Properties predicted by machine learning for possibly hypothetical materials (not simulated directly)

We ran ML-HSE06 on the Y2Ni2O5 (100) surface (space group No. 26) (from the bulk band edges) and found that its ionization potential is 5.60 eV.
We ran ML-r2SCAN+rVV10 with HSE06 band edges on a Ta2C(0001)/PbTi3O7(001) Schottky contact (remark: this method failed a lab check) and found that its electron barrier is 0.57 eV.
We ran ML-HSE06 on Rb2KLuF6 (space group No. 225) and found that its estimated band gap is 7.80 eV.
We ran an ML model of the study of a defect (r2SCAN, against HSE06's band edges) on P on Si's site in SiO2 (space group P43212) (remark: further charges may be stable) and found that its defect's formation energy in mid-gap, under the growth that favours it is 0.27 eV.
We ran ML-r²SCAN on Pt and Y on each other's sites in Pt3YSb2 (space group P-3m1) (charge: 0) and found that its energy to exchange two nearby atoms is 2.89 eV.
We ran ML-HSE06 on Al on the Si site in Si3P4 (space group No. 215) (remark: further charges may be stable) and found that its transition level above valence band (0/-1) is 0.11 eV.
We ran ML-r²SCAN on Zr15Sc4Sn11Ge2N3 (space group No. 187) and found that its plasma frequency is 2.14 eV.
We ran ML-r2SCAN+rVV10 on the (113) surface of RuTa7 (space group P4/mmm) and found that its surface energy is 3.19 J/m2.
We ran ML-r2SCAN+rVV10 with HSE06 band edges on the Nb2O5(100)/TiN(001) interface and found that its electron barrier is 0.38 eV.
When the (11-2) facet of Tm2O2(ZrO3) (space group No. 15) is calculated with ML-r²SCAN (remark: 4f levels left out), the ionization potential is 6.39 eV.
We ran ML-r2SCAN+rVV10 on the (10-10) surface of LaScTe2 (space group R-3m) and found that its surface energy is 0.77 J/m2.
When the Pb3Sn (10-10) surface (space group No. 194) is calculated with ML-r²SCAN, the work function is 3.89 eV.
When the (151) surface of Na4Be(NH2)6 (space group Fdd2) is calculated with ML-r²SCAN, the surface energy is 0.22 J/m2.
When Ni5Co (space group No. 65) is calculated with ML-r²SCAN, the plasma frequency is 6.64 eV.
When Hf3Ir2Rh (space group No. 9) is calculated with ML-r²SCAN, the formation energy is -0.98 eV/atom.
We ran ML-r2SCAN+rVV10 with HSE06 band edges on Fddd BaAu2P4(011) on P63mc AlN(10-10) and found that its valence offset (film less substrate) is 2.44 eV.